Surrogate-model predictions

{"compound": "lead (100)/monoclinic HZO (001) [ferroelectric hafnia (100)] interface", "method": "estimated r2SCAN+rVV10", "remark": "this method failed a lab check: work of separation", "work of separation [J/m²]": 0.5}
{"compound": "molybdenum monocarbide (11-20)/calcium metaniobate (100) interface", "method": "estimated r2SCAN+rVV10", "remark": "this method failed a lab check: work of separation", "work of separation [J/m²]": 1.36}
{"compound": "I41/a AgTcO4(001) on P4/mbm RbAlF4(001)", "method": "estimated r2SCAN+rVV10", "work of separation [J/m²]": 0.18}
{"compound": "R-3m SrSn2As2(0001) on P63/mmc Mg(0001)", "method": "estimated r2SCAN+rVV10", "work of separation [J/m²]": 0.65}
{"compound": "cobalt disilicide (111)/BaAu2P4 (001) interface", "method": "estimated r2SCAN+rVV10", "remark": "this method failed a lab check: work of separation", "work of separation [J/m²]": 1.85}
{"compound": "PdGa (111)/germanium (111) interface", "method": "estimated r2SCAN+rVV10", "remark": "this method failed a lab check: work of separation", "work of separation [J/m²]": 2.57}
{"compound": "P4/nmm TmOI(001) on I4/m Ba2CaWO6(001)", "method": "estimated r2SCAN+rVV10", "work of separation [J/m²]": 0.36}
{"compound": "Ni3Sn4 (001)/yttrium phosphide (100) interface", "method": "estimated r2SCAN+rVV10", "work of separation [J/m²]": 1.24}
{"compound": "ZnPtF6 (01-12)/Sr3P2O8 (0001) interface", "method": "estimated r2SCAN+rVV10", "work of separation [J/m²]": 0.48}
{"compound": "Pt(001) on C-ended Ti3AlC(111) (antiperovskite structure)", "method": "estimated r2SCAN+rVV10", "remark": "this method has passed no lab check, and failed one on pairs that react", "work of separation [J/m²]": 5.54}
{"compound": "Pm-3m Ni3Si(111) on R-3m KErTe2(10-14)", "method": "estimated r2SCAN+rVV10", "remark": "this method failed a lab check: work of separation", "work of separation [J/m²]": 1.39}
{"compound": "Nb4AlC3 (0001)/SrGa4 (101) interface", "method": "estimated r2SCAN+rVV10", "work of separation [J/m²]": 3.25}